Estimates for ideal, clean interfaces

{"compound": "Ti2InN (0001) grown on Sc5Ge3 (10-10)", "method": "surrogate r2SCAN+rVV10", "work of separation [J m⁻²]": 3.77}
{"compound": "P-3m1 ZrTe2(0001) on Pnma Pt2Ge3(201)", "method": "surrogate r2SCAN+rVV10", "work of separation [J m⁻²]": 0.61}
{"compound": "CdSnAs2 (110) grown on AgAlTe2 (110)", "method": "surrogate r2SCAN+rVV10", "work of separation [J m⁻²]": 1.06}
{"compound": "MoB (001) grown on TaAs2 (20-1)", "method": "surrogate r2SCAN+rVV10", "work of separation [J m⁻²]": 2.29}
{"compound": "CuAu (001) grown on AlInAs2 (112) [zincblende (110)]", "method": "surrogate r2SCAN+rVV10", "remark": "this method failed a lab check: work of separation", "work of separation [J m⁻²]": 1.87}
{"compound": "hexagonal NbN (10-12) grown on SnO (001)", "method": "surrogate r2SCAN+rVV10", "remark": "this method failed a lab check: work of separation", "work of separation [J m⁻²]": 1.47}
{"compound": "Pm-3m ScAl3(100) on Fm-3m TbAs(100)", "method": "surrogate r2SCAN+rVV10", "work of separation [J m⁻²]": 1.79}
{"compound": "Nb3Pt (111) grown on AlGaN2 (100) [wurtzite (11-20)]", "method": "surrogate r2SCAN+rVV10", "remark": "this method failed a lab check: work of separation", "work of separation [J m⁻²]": 3.33}
{"compound": "Au (110) grown on ThSiO4 (110)", "method": "surrogate r2SCAN+rVV10", "remark": "this method failed a lab check: work of separation", "work of separation [J m⁻²]": 0.75}
{"compound": "YbSi2 (11-21) grown on V2O5 (001)", "method": "surrogate r2SCAN+rVV10", "remark": "this method failed a lab check: work of separation", "work of separation [J m⁻²]": 2.2}
{"compound": "Pm-3m LaSn3(100) on P42/n Nb3Si(100)", "method": "surrogate r2SCAN+rVV10", "work of separation [J m⁻²]": 2.47}
{"compound": "Ti5Si3 (10-10) grown on FeSn (10-10)", "method": "surrogate r2SCAN+rVV10", "work of separation [J m⁻²]": 2.92}
{"compound": "tetragonal MoO2 (100) grown on NbPd3 (112)", "method": "surrogate r2SCAN+rVV10", "work of separation [J m⁻²]": 2.34}
{"compound": "Pnma FeB(001) on R-3 ZnPtF6(01-12)", "method": "surrogate r2SCAN+rVV10", "remark": "this method failed a lab check: work of separation", "work of separation [J m⁻²]": 1.67}
{"compound": "Al (100) grown on SnTe (100)", "method": "surrogate r2SCAN+rVV10", "remark": "this method failed a lab check: work of separation", "work of separation [J m⁻²]": 0.83}
{"compound": "NbRu (111) grown on tetragonal YSi2 (101)", "method": "surrogate r2SCAN+rVV10", "work of separation [J m⁻²]": 4.26}
{"compound": "Fd-3m LuRh2(111) on Pnnm RuP2(010)", "method": "surrogate r2SCAN+rVV10", "remark": "this method failed a lab check: work of separation", "work of separation [J m⁻²]": 3.44}
{"compound": "CsAgO (110) grown on cubic HfO2 (111)", "method": "surrogate r2SCAN+rVV10", "work of separation [J m⁻²]": 0.42}
{"compound": "TaP (103) grown on HfB2 (10-11)", "method": "surrogate r2SCAN+rVV10", "work of separation [J m⁻²]": 2.83}
{"compound": "TaO2 (101) grown on CaTiO3 (001)", "method": "surrogate r2SCAN+rVV10", "remark": "this method failed a lab check: work of separation", "work of separation [J m⁻²]": 1.55}
{"compound": "V3Sb (111) grown on ThNi2 (0001)", "method": "surrogate r2SCAN+rVV10", "work of separation [J m⁻²]": 4.87}
{"compound": "P63/mmc Ti2AlC(0001) on P4/nmm PrOBr(001)", "method": "surrogate r2SCAN+rVV10", "remark": "this method failed a lab check: work of separation", "work of separation [J m⁻²]": 1.02}
{"compound": "Ni2Si (001) grown on HfMo2 (100)", "method": "surrogate r2SCAN+rVV10", "work of separation [J m⁻²]": 5.01}
{"compound": "Bi2Se3 (0001) grown on LaFeO3 (110)", "method": "surrogate r2SCAN+rVV10", "work of separation [J m⁻²]": 0.3}